A machine-learned model estimated all of the following values to approximate the stated functional; they are not calculations or measurements. Some random noise has been added.

The energy of segregation (dopant at the optimal interface site minus dopant in the semiconductor) for the Y3Au2/SiGe(001) heterointerface hosting one P atom in place of a host Si atom (remark: an idealized interface), according to ML-estimated r2SCAN, is -1.84 eV.
The table lists the ML-estimated r2SCAN segregation energy per dopant atom for the Be5Au (relaxed from COD 1510596)/Si(001) interface with the Zn_Si substitutional defect (remark: an idealized interface) as -1.9 eV.
When the Mo interstitial in the interfacial region of amorphous AlLaO3/Ge(001) (remark: an idealized interface; a learned potential made the glass) is treated with ML-estimated r2SCAN, the energy of segregation (dopant at the optimal interface site minus dopant in the semiconductor) is about -0.9 eV.
Within ML-estimated r2SCAN, the segregation energy (dopant energy at the best interface site minus that inside the semiconductor) for Zn substituting for Ge where NiSi2 meets Ge(110) (remark: an idealized interface) comes to -0.9 eV.
The short answer is that the ML-estimated r2SCAN segregation energy (minimum dopant energy over interface sites minus its energy within the semiconductor) for the Au/Si(111) heterointerface hosting Ge occupying one Si site (remark: an idealized interface) is -0.10 eV.
Result for a single Bi atom replacing Si at an interface site in the PtZn/Si(001) stack (remark: an idealized interface), ML-estimated r2SCAN level, segregation energy per atom (most stable interface position minus a position inside the semiconductor): -1.1 eV.
